Estimated by a model fitted to DFT

Q: What does ML-estimated HSE06 hybrid DFT give for As on N's site next to Y on Al's site in wurtzite AlN [P63mc]?
A: The binding energy of the complex (positive if bound) for As(N) (q = +1) + Y(Al) (q = 0) → (As(N)–Y(Al)) (q = +1) is 0.15 eV.

Q: What does ML-r2SCAN meta-GGA give for Co(i) diffusion in yttrium fluoride (YF3) [#62] (orthorhombic, singly positive)?
A: The migration barrier is 1.27 eV.

Q: What does surrogate HSE06 hybrid DFT give for interstitial K next to interstitial Ni in diamond-cubic Ge [Fd-3m]?
A: The binding energy of the complex (positive if bound) for Fermi energy at the conduction band edge is 0.08 eV.

Q: What does ML-predicted r2SCAN meta-GGA give for S(i) diffusion in zinc telluride (ZnTe) (doubly positive)?
A: The migration barrier is 0.66 eV.

Task: estimate the ML-HSE06 hybrid DFT result for N on O's site next to interstitial Fe in InGaZnO4 [P2/m] (an ordered alloy).
Answer: binding energy of the complex (positive if bound) for Fermi energy at mid-gap 0.93 eV

Q: What does ML-predicted HSE06 hybrid DFT give for a Ta-for-Ga substitution next to a Te-for-As substitution in gallium arsenide (GaAs) (remark: shallow levels aren't counted)?
A: The ε(+/2+) − E_v is 0.4 eV.

Q: What does surrogate HSE06 hybrid DFT give for a Fe-for-Al substitution next to a Na-for-Al substitution in rhombohedral lanthanum aluminate (remark: shallow levels aren't counted)?
A: The E_c − ε(3-/2-) is 1.43 eV.

Task: estimate the ML-HSE06 hybrid DFT result for a Ca-for-Al substitution next to a Cd-for-Al substitution in α-alumina.
Answer: binding energy of the complex (positive if bound) for Ca(Al) (q = -1) + Cd(Al) (q = 0) → (Ca(Al)–Cd(Al)) (q = -1) 0.38 eV

Task: estimate the surrogate HSE06 hybrid DFT result for Fe on Ga's site next to Mn on Ga's site in wurtzite GaN [P63mc] (remark: shallow levels aren't counted).
Answer: ε(-/0) − E_v 1.59 eV

Task: estimate the estimated HSE06 hybrid DFT result for a Mn interstitial next to an O interstitial in silicon (Si) (remark: shallow levels aren't counted).
Answer: ε(+/2+) − E_v 0.2 eV

Task: estimate the ML-estimated HSE06 hybrid DFT result for interstitial H next to interstitial Li in alpha-quartz SiO2 [P3221].
Answer: binding energy of the complex (positive if bound) for H(i) (q = -1) + Li(i) (q = +1) → (H(i)–Li(i)) (q = 0) 1.91 eV

Task: estimate the ML-HSE06 hybrid DFT result for a W-for-Ge substitution next to a K interstitial in α-quartz germanium dioxide.
Answer: binding energy of the complex (positive if bound) for W(Ge) (q = 0) + K(i) (q = +1) → (W(Ge)–K(i)) (q = +1) 0.34 eV

Q: What does ML-estimated HSE06 hybrid DFT give for a Ga-for-Si substitution next to a N interstitial in 4H-silicon carbide (remark: shallow levels aren't counted)?
A: The ε(2-/-) − E_v is 2.67 eV.

Task: estimate the ML-predicted HSE06 hybrid DFT result for a N-for-S substitution next to an O interstitial in molybdenite (molybdenum disulfide) [#194] (remark: shallow levels aren't counted).
Answer: ε(-/0) − E_v 0.35 eV

Q: What does ML-HSE06 hybrid DFT give for Sb(i) diffusion in boron arsenide (BAs) [#216] (zinc-blende, singly negative)?
A: The migration barrier is 1.59 eV.

Q: What does ML-HSE06 hybrid DFT give for a Be-for-B substitution next to a Na interstitial in cubic boron nitride?
A: The binding energy of the complex (positive if bound) for Be(B) (q = -1) + Na(i) (q = +1) → (Be(B)–Na(i)) (q = 0) is 1.15 eV.